ML estimates for known or invented materials (not first-principles results).

According to an ML model of the study of adsorption in HSE06+D4 (starting from r2SCAN+rVV10's structures), the (210) surface of ZnSc2Se4 [Fd-3m] has an adsorption energy of CO by HSE06+D4 of -0.7 eV. At the ML model of the study of adsorption in HSE06 (starting from r2SCAN's structures) level, the (010) surface of AcTaO4 [P2/c] shows an adsorption energy of OH by HSE06 of 2.1 eV. At the ML model of the study of adsorption in HSE06 (starting from r2SCAN's structures) level, the (10-10) surface of Ta2Ir5Si [P-62m] shows an adsorption energy of CH3 by HSE06 of -0.1 eV. At the ML model of the study of adsorption in HSE06 (starting from r2SCAN's structures) level, the (100) surface plane of La16Mg3TaIn3Co [F-43m] shows an adsorption energy of CO by HSE06 of -2.8 eV.